O4SeZn [Cmcm]; ML-r2SCAN+U, with HSE06's ε∞; static dielectric constant 10
Sc2S3 [R-3c]; ML-r²SCAN; static dielectric constant 21
MgO3V [Cmcm]; ML-PBEsol+U; static dielectric constant 6.2
Ba2O6PaSc [Cc]; ML-r2SCAN and r2SCAN+rVV10; static dielectric constant 23
Nb2O7Sr2 [Fd-3m]; ML-r2SCAN, with HSE06's ε∞; static dielectric constant 183
BLiTe2 [I-42d]; ML-HSE06+D3; static dielectric constant 9
Li3PO4 [P2/c]; ML-r²SCAN; static dielectric constant 5.8
O6Pt3Ti [Cmmm]; ML-r2SCAN+U and PBEsol+U; static dielectric constant 23
ClFeO [P3c1]; ML-r2SCAN+U+rVV10 and HSE06; static dielectric constant 10
Ba8I2Mg4O20Te3 [C2/c]; ML-HSE06; static dielectric constant 17
CCsMnO6S [P-1]; ML-r2SCAN+U+rVV10 and HSE06; static dielectric constant 6.5
O6SbScSr2 [I4/m]; ML-r2SCAN and HSE06; static dielectric constant 20
ZrSeO3 [P21/m]; ML-r²SCAN; static dielectric constant 15
Nb4O12P4TiZr3 [P1]; ML-HSE06; static dielectric constant 21
LaMnNbO6Zn [Pc]; ML-r2SCAN+U and HSE06; static dielectric constant 32
O4Se8Te2WZn3 [Ccce]; ML-r2SCANh; static dielectric constant 12
N7Si4Ta [P63mc]; ML-r²SCAN; static dielectric constant 12
Mg2S8ScY3 [R-3m]; ML-r2SCAN and HSE06; static dielectric constant 12
AuO48Si15Zn16 [P-6m2]; ML-r²SCAN; static dielectric constant 10
Y5Nb2O12 [C2/m]; ML-r2SCAN and HSE06; static dielectric constant 17
Li2HgSiSeS3 [I-4]; ML-r2SCANh; static dielectric constant 10
Ca2LaTaO6 [R3]; ML-r²SCAN; static dielectric constant 21
O6W2Zn [Cc]; ML-r2SCAN+U and PBEsol+U; static dielectric constant 34
Lu2S3 [Pbcn]; ML-r2SCAN and r2SCAN+rVV10; static dielectric constant 15
Bi2O12W3 [C2/c]; ML-r²SCAN; static dielectric constant 27
O21Sb2TaY9 [P21]; ML-r²SCAN; static dielectric constant 18
GaMnO4Si [C2/c]; ML-r2SCAN+U and HSE06; static dielectric constant 10
Ga4O15Sr6Y2 [Cc]; ML-r²SCAN; static dielectric constant 17
Ca4Pb3PdTe8 [P3m1]; ML-r2SCAN+rVV10; static dielectric constant 45
Ag2GeSTe2 [Cmc21]; ML-r2SCAN and r2SCAN+rVV10; static dielectric constant 15
Cs3BiO3 [P213]; ML-r²SCAN; static dielectric constant 9
Fe2WO6 [R-3m]; ML-r2SCAN and HSE06; static dielectric constant 24